| crystal | method | remark | result |
|---|---|---|---|
| platinum(001) on top of orthorhombic perovskite-type sodium tantalate (001) | ML-r2SCAN+rVV10 | this method failed a lab check | work of separation 1.17 J/m² |
| amorphous Si–Ba–O (32.4 at.% Si, 1.4 at.% Ba and 66.2 at.% O) | ML-r2SCAN with HSE06's shift | a learned potential made the glass; this method failed a lab check | estimated Tauc gap 7.36 eV |